Approximate values from a learned model:

a-Ge26Te44Se30 (at.%) / ML-r²SCAN+rVV10 (remark: a learned potential made the glass) / formation energy -0.04 eV/atom
a-Nb29Ge33Se38 (at.%) / ML-r²SCAN+rVV10 (remark: a learned potential made the glass) / formation energy -0.36 eV/atom
a-(SiO2)0.53(MgO)0.37(HfO2)0.1 / ML-r²SCAN+rVV10 (remark: a learned potential made the glass) / formation energy -3.07 eV/atom
a-(ZnO)0.654(Al2O3)0.256(SiO2)0.064(Y2O3)0.026 / ML-r²SCAN+rVV10 (remark: a learned potential made the glass) / formation energy -2.48 eV/atom
a-(HfO2)0.402(Bi2O3)0.149(ZrO2)0.299(SiO2)0.149 / ML-r²SCAN+rVV10 (remark: a learned potential made the glass) / formation energy -3.04 eV/atom
a-(CaO)0.701(Y2O3)0.299 / ML-r²SCAN+rVV10 (remark: a learned potential made the glass) / formation energy -3.38 eV/atom
a-(ZrO2)0.484(HfO2)0.463(La2O3)0.053 / ML-r²SCAN+rVV10 (remark: a learned potential made the glass) / formation energy -3.72 eV/atom
a-Ge49As25Te26 (at.%) / ML-r²SCAN+rVV10 (remark: a learned potential made the glass) / formation energy 0.10 eV/atom
a-(ZrO2)0.667(Ta2O5)0.333 / ML-r²SCAN+rVV10 (remark: a learned potential made the glass) / formation energy -3.33 eV/atom
a-(Al2O3)0.504(MgO)0.496 / ML-r²SCAN+rVV10 (remark: a learned potential made the glass) / formation energy -3.14 eV/atom
a-(Ta2O5)0.638(HfO2)0.276(La2O3)0.086 / ML-r²SCAN+rVV10 (remark: a learned potential made the glass) / formation energy -3.21 eV/atom
a-(TeO2)0.649(SiO2)0.287(Ta2O5)0.064 / ML-r²SCAN+rVV10 (remark: a learned potential made the glass) / formation energy -1.83 eV/atom